ML estimates for materials that may not exist (not simulated directly).

Task: estimate the ML model of the study of a defect (r2SCAN, against HSE06's band edges) result for Na on I's site in K2ScIO6 (R-3m) (remark: further charges may be stable).
Answer: defect's formation energy in mid-gap, under the growth that favours it 5.54 eV

Q: What does ML-r2SCAN with HSE06 band edges give for the PdZn/AlGaN₂ (0001) metal-semiconductor junction (remark: this method failed a lab check)?
A: The electron barrier is 1.94 eV.

Task: estimate the ML-r2SCAN+rVV10 with HSE06 band edges result for Fm-3m KBr(100) on C2/m Y2Si2O7(110).
Answer: valence offset (film less substrate) 0.55 eV

Q: What does ML-r2SCAN+rVV10 give for La (111) on top of corundum-structured Al₂O₃ (011̄2) (remark: this method failed a lab check)?
A: The work of separation is 1.67 J/m².

Q: What does ML-r2SCAN+rVV10 give for LaInSe₃ (R3m, no. 160)?
A: The energy of formation is -1.42 eV per atom.

Task: estimate the ML-r2SCAN meta-GGA result for the crystalline Ti₃Mo/a-HfO₂ interface, with 2 O/nm² at the interface (remark: a learned potential made the glass; this method failed a lab check).
Answer: effective work function 3.63 eV

Task: estimate the ML-r2SCAN meta-GGA result for Hf3RhIrCuAl3 (P-6).
Answer: shear modulus 81 GPa

Task: estimate the ML-r2SCAN+rVV10 result for the Tl (0001)/single-layer SnSe junction.
Answer: unrelaxed work of separation 0.54 J/m²